Q: What does ML-r2SCAN+rVV10 give for the Td-WTe₂/monolayer MoSSe (S side down) contact?
A: The rigid work of separation is 0.28 J/m2.

Q: What does ML-r2SCAN give for Ti₆RuBi₂ (P6̄2m)?
A: The elastic shear modulus is 46.5 GPa.